ML-HSE06 hybrid DFT predicts that Tl2Cu2AcS4 (P-3c1) has a predicted energy gap of 0.22 eV.

ML-r2SCAN meta-GGA gives HfTi3Mn2C2N4 (P4/mmm) an orientation-averaged linear expansion coefficient α(300 K) of 8.5 ×10⁻⁶ K⁻¹.

ML-r2SCAN meta-GGA predicts that Sr2MgAl2O6 (F-43m) (remark: without LO-TO splitting) has a highest optical phonon frequency at Γ of 884 cm-1.

ML-r²SCAN+rVV10 gives Th2AgZn3 (Pmm2) a bulk modulus of 88 GPa.

ML-r²SCAN+rVV10 with HSE06 band edges gives Fd-3m Si(111) on P42/m La2Pd2O5(100) a valence-band offset (Si minus La2Pd2O5) of 1.61 eV.

ML-r2SCAN meta-GGA predicts that NbCo2Pd (P4/mmm) has a predicted energy gap of 0.00 eV.

ML-r2SCAN meta-GGA gives the (3 1 -1) face of Ce2V2C3 (C2/m) a ΔE_OH* (r2SCAN) of -2.36 eV.

an ML model of the study of a defect (r²SCAN, against HSE06's band edges) predicts that Sr_In in In4AsP3 (Amm2) (remark: further charges may be stable) has a defect formation energy at mid-gap under the most favorable growth conditions of 2.23 eV.